Machine-learning estimates, not calculations

Pm-3m RuAl(100) on Fm-3m TbTe(100); surrogate r2SCAN+rVV10; work of separation 3.21 J/m²
I41md TaP(001) on P6/mmm CoSn(10-10); surrogate r2SCAN+rVV10; work of separation 4.02 J/m²
Fddd TiSi₂(001) covered by Pnma SrNbO₃(010); surrogate r2SCAN+rVV10; work of separation 2.53 J/m²
Fm3̄m Cs₂SnCl₆(111) covered by R3m KBrO₃(112̄0); surrogate r2SCAN+rVV10; work of separation 0.25 J/m²